None of the values below was calculated or measured; each is a machine-learned estimate of what the named method would yield. Some random noise has been added.

If ML-estimated DFT (r2SCAN) is used for interstitial nickel at the interface of Ge (001) with an overlayer of amorphous AlLaO3 (remark: an idealized interface; a learned potential made the glass), the resulting minimum segregation energy (interface minus semiconductor interior, at the most favourable site) is about -0.7 eV.
Property: energy of segregation (dopant at the optimal interface site minus dopant in the semiconductor); system: indium on the Si sublattice in the interfacial region of CrGe/Si (111) (remark: an idealized interface); ML-estimated DFT (r2SCAN) value: about -1.0 eV.
Modelling the Zn_i defect at the interface of Sc5Sn3 on Si (001) (remark: an idealized interface) with ML-estimated DFT (r2SCAN), one finds that the best-site segregation energy is -1.7 eV.
Question: For arsenic substituting for Si located at the SiGe (001)/Au boundary (remark: an idealized interface), what is the energy of segregation (dopant at the optimal interface site minus dopant in the semiconductor) in ML-estimated DFT (r2SCAN)? Answer: about -1.0 eV.
Property: solute segregation energy (energy with the dopant at its preferred interface site less that with it in the semiconductor); system: Bi on Si (001) with antimony on a host lattice site at the interface (remark: an idealized interface); ML-estimated DFT (r2SCAN) value: -1.1 eV.
Turning to substitutional beryllium on the Si site at the plane of contact between Cd (hcp) and Si (111) (remark: an idealized interface), the ML-estimated DFT (r2SCAN) interface segregation energy amounts to about -1.0 eV.
The ML-estimated DFT (r2SCAN) functional places the segregation energy per atom (most stable interface position minus a position inside the semiconductor) for V3Pd on Si (111) with the Na_i defect at the interface (remark: an idealized interface) at -1.6 eV.
Next is the Hf (hcp)/Si (001) interface with an interstitial fluorine atom (remark: an idealized interface), where ML-estimated DFT (r2SCAN) puts the segregation energy (final minus initial energy as the dopant leaves the semiconductor interior for the best interface site) at -1.18 eV.
ML-estimated DFT (r2SCAN) predicts the segregation energy (best interface site versus semiconductor bulk, negative values favour pile-up) for the molybdenum interstitial at an interface site in the HfGe/Si (110) stack (remark: an idealized interface) to be -3.0 eV.
What does ML-estimated DFT (r2SCAN) give for the segregation energy (best interface site versus semiconductor bulk, negative values favour pile-up) of an interstitial carbon atom at the interface of Si (001) with an overlayer of CuS2 (remark: an idealized interface)? about -1.1 eV.
Next is the B_i defect at the junction of Ni3Sn4 and Si (001) (remark: an idealized interface), where ML-estimated DFT (r2SCAN) puts the best-site segregation energy at about -2.7 eV.
System: the Nb3Ge/Si (001) interface with interstitial nickel (remark: an idealized interface); functional: ML-estimated DFT (r2SCAN); interface segregation energy: about -1.8 eV.
Question: For nitrogen substituting for Ge at the junction of amorphous TiZrO4 and Ge (001) (remark: an idealized interface; a learned potential made the glass), what is the segregation energy per atom (most stable interface position minus a position inside the semiconductor) in ML-estimated DFT (r2SCAN)? Answer: about -0.30 eV.
In ML-estimated DFT (r2SCAN), the segregation energy per atom (most stable interface position minus a position inside the semiconductor) associated with one tungsten atom in an interstitial position at the interface that Si (001) forms with amorphous Ge0.3Si0.7O2 (remark: an idealized interface; a learned potential made the glass) is about -1.2 eV.
With exchange and correlation described by ML-estimated DFT (r2SCAN), the bulk-to-interface transfer energy (dopant energy at the best interface site minus that in the semiconductor) for Ga on Ge (001) with substitutional selenium on the Ge site at the interface (remark: an idealized interface) is about -2.61 eV.
Note on interstitial tungsten at the interface between BaGe (relaxed from COD 2311050) and Si (111) (remark: an idealized interface): solute segregation energy (energy with the dopant at its preferred interface site less that with it in the semiconductor) with ML-estimated DFT (r2SCAN) is -0.4 eV.
